Read every value below as a machine-learned estimate of what the stated method would give, not as a calculation or measurement. Some random noise has been added.

ML-r²SCAN predicts the segregation energy (minimum dopant energy over interface sites minus its energy within the semiconductor) for an interface between HfSi and SiGe(110) containing P at a site normally held by Si (remark: an idealized interface) to be about -1.2 eV.
The entry for a-SiO1.22N0.52 on Si(100) with one N atom in place of a host Si atom at the interface (remark: an idealized interface; a learned potential made the glass) records the ML-r²SCAN dopant segregation energy (best interface site relative to the semiconductor interior, negative if the interface is preferred) as -1.9 eV.
The dopant segregation energy (best interface site relative to the semiconductor interior, negative if the interface is preferred) for the PdGa5/Si(100) heterointerface hosting Be occupying one Si site (remark: an idealized interface), according to ML-r²SCAN, is -1.9 eV.
For Co on Ge's site next to interstitial Co in diamond-cubic Ge (Fd-3m), ML-HSE gives the association energy for neutral pair from neutral constituents (energy released on pairing) as 1.0 eV.
The ML-HSE value of the pair binding energy (positive if bound) for neutral defects for Y on Sn's site next to interstitial C in alpha-SnO (P4/nmm) is 0.79 eV.
The interfacial dopant segregation energy for an interface between Ir2Si and SiGe(110) containing P at a site normally held by Si (remark: an idealized interface), according to ML-r²SCAN, is -1.18 eV.
When a pair made of Pd in an interstitial position and Pt in an interstitial position in diamond cubic silicon (Fd-3m, No. 227) is treated with ML-HSE, the binding energy (positive if they attract) (between neutral defects) is 0.82 eV.
If you need the segregation energy for B at a site normally held by Si where a-Mg0.8Al0.2O1.1 meets Si(100) (remark: an idealized interface; a learned potential made the glass), ML-r²SCAN gives -0.52 eV.
Modelling a film of Os(0001) on WO3(001) with 2.8e14 atoms/cm² of C at the interface (remark: not checked against measurements) with ML-r²SCAN, one finds that the relaxed film-substrate work of separation is 0.52 J m⁻².
The ML-r²SCAN interfacial segregation energy for an extra H atom between lattice sites placed at the TiSi2-on-Ge(110) interface (remark: an idealized interface) is -0.7 eV.
The entry for the NiAl(110)/Y-terminated YB2(0001) interface with an amount of F equivalent to 1/3 ML (remark: this method has passed no lab check, and failed one on pairs that react) records the ML-r2SCAN+rVV10 relaxed interfacial work of separation as 1.1 J m⁻².
For the (Ag$_{\mathrm{i}}$ + Nb$_{\mathrm{i}}$) complex in rutile TiO$_2$ (P4$_2$/mnm, #136), we find the ML-HSE binding energy (positive if they attract) (between neutral defects) to be -0.3 eV.
